Estimated by a model fitted to DFT

1. Pd7Se2(100) (P2_1/c)/Ta2N(10-10) (P-31m) interface: estimated r2SCAN+rVV10 work of separation 3.93 J/m2
2. Pnma PdGe(101) on I4/mmm Ba2ZrS4(001): estimated r2SCAN+rVV10 (remark: this method failed a lab check: work of separation) work of separation 0.91 J/m2